Surrogate-model predictions

Cmcm HfTe5(010) on I4/mcm TlSe(100) | surrogate r2SCAN+rVV10 (remark: this method failed a lab check: work of separation) | work of separation W_sep 0.21 J/m^2
Pm-3m ErMg(100) on Cmce Ga(001) | surrogate r2SCAN+rVV10 | work of separation W_sep 2.87 J/m^2
eulytine-type Bi4Ge3O12(100)/cubic SrTe(100) | surrogate r2SCAN+rVV10 | work of separation W_sep 0.89 J/m^2
hexagonal MgB2(10-11)/trigonal Te(10-10) | surrogate r2SCAN+rVV10 (remark: this method failed a lab check: work of separation) | work of separation W_sep 1.44 J/m^2
L12-ordered CuAu3(111)/orthorhombic GdScO3(110) | surrogate r2SCAN+rVV10 (remark: this method failed a lab check: work of separation) | work of separation W_sep 1.08 J/m^2
hexagonal VB2(10-12)/tetragonal CaHCl(001) | surrogate r2SCAN+rVV10 (remark: this method failed a lab check: work of separation) | work of separation W_sep 0.49 J/m^2
cubic RbF(100)/orthorhombic LaLuO3(100) | surrogate r2SCAN+rVV10 | work of separation W_sep 0.63 J/m^2
hexagonal MgB2(10-11)/hcp Er(0001) | surrogate r2SCAN+rVV10 | work of separation W_sep 3 J/m^2
Pa-3 PdSb2(100) on I4/mcm V5Si3(100) | surrogate r2SCAN+rVV10 | work of separation W_sep 2.84 J/m^2
tetragonal Ba2PbO4(001)/hexagonal KSnAs(10-10) | surrogate r2SCAN+rVV10 | work of separation W_sep 0.9 J/m^2
orthorhombic Pd2B(010)/orthorhombic AuSn4(110) | surrogate r2SCAN+rVV10 | work of separation W_sep 2.14 J/m^2
cubic CoSi(110)/marcasite-type NiSb2(101) | surrogate r2SCAN+rVV10 | work of separation W_sep 1.78 J/m^2
interface between Pt(111) and LiF(001) (rock salt structure) | surrogate r2SCAN+rVV10 (remark: this method failed a lab check: a work of adhesion's change between two substrates) | work of separation W_sep 0.51 J/m^2
P-4m2 InGaAs2(100) [zincblende (110)] on I4/mmm Rb2CaH4(001) | surrogate r2SCAN+rVV10 | work of separation W_sep 0.28 J/m^2
P63/mmc Mo2GaC(0001) on P4/mmm NbRu(111) | surrogate r2SCAN+rVV10 | work of separation W_sep 5.17 J/m^2
hexagonal Cd(0001)/trigonal BaMg2As2(0001) | surrogate r2SCAN+rVV10 (remark: this method failed a lab check: work of separation) | work of separation W_sep 0.77 J/m^2
tetragonal CuAu(001)/hexagonal YCu5(10-10) | surrogate r2SCAN+rVV10 | work of separation W_sep 3.34 J/m^2
hexagonal Nb2AlC(0001)/orthorhombic perovskite YScO3(110) | surrogate r2SCAN+rVV10 (remark: this method failed a lab check: work of separation) | work of separation W_sep 2.1 J/m^2
cubic YB6(110)/tetragonal Ba2CaWO6(112) | surrogate r2SCAN+rVV10 (remark: this method failed a lab check: work of separation) | work of separation W_sep 2.07 J/m^2
hexagonal Pt2B(0001)/hexagonal NbN(10-11) | surrogate r2SCAN+rVV10 | work of separation W_sep 4.09 J/m^2
cubic PrB6(111)/CrB-type NiB(010) | surrogate r2SCAN+rVV10 | work of separation W_sep 2.04 J/m^2
cubic Cu3Au(100)/hexagonal Hf(0001) | surrogate r2SCAN+rVV10 | work of separation W_sep 4.24 J/m^2
Cmmm Ta5B6(010) on I4/mmm TaNi2(112) | surrogate r2SCAN+rVV10 | work of separation W_sep 5.86 J/m^2
face-centered cubic Pt(100)/ζ-Fe2N-type W2C(101) | surrogate r2SCAN+rVV10 | work of separation W_sep 5.26 J/m^2